Q: What does ML-DFT-HSE06 give for orthorhombic Ba2 Ge1 Sn1 Te5 in Cmc21?
A: The estimated band-gap energy is 0.00 eV.